Surrogate-model predictions

{"compound": "InGaZnO4", "space_group": "P2/m", "system": "N interstitial and the Nb_In substitutional defect side by side, an ordered alloy", "method": "ML-estimated HSE06", "remark": "shallow levels aren't counted", "position of the +3/+2 level above the VBM [eV]": 0.97}
{"compound": "bixbyite Y2O3", "system": "P on Y's site next to interstitial Ni", "method": "estimated HSE06", "remark": "shallow levels aren't counted", "transition level above valence band (0/-2) [eV]": 4.49}
{"compound": "polar orthorhombic HfO2", "system": "Ca on Hf's site next to Ti on Hf's site", "method": "surrogate HSE06", "remark": "shallow levels aren't counted", "thermodynamic +1/0 level above the valence band [eV]": 0.53}
{"compound": "wurtzite AlN", "system": "nearest-neighbor pair of an extra, interstitial Cl atom and Li in place of one Al atom", "method": "ML-predicted HSE06", "remark": "shallow levels aren't counted", "ε(0/-1) − E_V [eV]": 1.49}
{"compound": "α-Al2O3", "space_group": "R-3c", "system": "first-neighbour pair formed by the S-on-O substitution and the H_i defect", "method": "estimated HSE06", "remark": "shallow levels aren't counted", "transition level above valence band (+1/-1) [eV]": 5.75}
{"compound": "4H-SiC", "system": "W on the Si site next to a Mn interstitial", "method": "ML-HSE06", "remark": "shallow levels aren't counted", "+3/+2 thermodynamic level (from VBM) [eV]": 0.44}
{"compound": "wurtzite GaN", "space_group": "P63mc", "system": "substitutional Cu on the Ga site in the first coordination shell of As occupying one N site", "method": "ML-predicted HSE06", "remark": "shallow levels aren't counted", "+2/+1 level relative to the VBM [eV]": 0.23}
{"compound": "silicon", "system": "Sb_Si-Co_i pair", "method": "estimated HSE06", "remark": "shallow levels aren't counted", "energy of the +1/0 transition above the valence band top [eV]": 0.98}
{"compound": "rutile TiO2", "space_group": "P42/mnm", "system": "nearest-neighbor pair of a Cu interstitial and Be on the Ti site", "method": "ML-HSE06", "remark": "shallow levels aren't counted", "transition level for +2/+1 relative to the VBM [eV]": 0.56}
{"compound": "zinc-blende GaAs", "space_group": "F-43m", "system": "1NN complex of substitutional Be on the Ga site with an extra Ni atom between lattice sites", "method": "surrogate HSE06", "remark": "shallow levels aren't counted", "transition level above valence band (+1/0) [eV]": 0.35}
{"compound": "α-quartz SiO2", "system": "C_Si-Li_Si complex", "method": "surrogate HSE06", "remark": "shallow levels aren't counted", "transition level above valence band (0/-1) [eV]": 2.37}
{"compound": "h-BN", "space_group": "P63/mmc", "system": "nearest-neighbor pair of a vacancy on the B site and Sb substituting for B", "method": "ML-HSE06", "remark": "shallow levels aren't counted", "transition level above valence band (-2/-3) [eV]": 5.25}
{"compound": "hexagonal La2O3", "system": "nearest-neighbour pair of Be occupying one La site and substitutional Mn on the La site", "method": "ML-HSE06", "remark": "shallow levels aren't counted", "thermodynamic -4/-5 level above the valence band [eV]": 5.28}
{"compound": "monoclinic ZrO2", "space_group": "P21/c", "system": "nearest-neighbour configuration of W occupying one Zr site and N occupying one O site", "method": "ML-estimated HSE06", "remark": "shallow levels aren't counted", "+4/+1 ionization level above the VBM [eV]": 1.24}
{"compound": "diamond", "system": "P on C's site next to Ti on C's site", "method": "estimated HSE06", "remark": "shallow levels aren't counted", "transition level above valence band (0/-1) [eV]": 4.07}
{"compound": "Hf0.5Zr0.5O2 in hafnia's polar orthorhombic form, with Hf and Zr in alternate (001) planes", "system": "Be at a Hf site next to a vacant O site", "method": "estimated HSE06", "remark": "shallow levels aren't counted", "-4/-5 charge-state transition energy above the VBM [eV]": 5.58}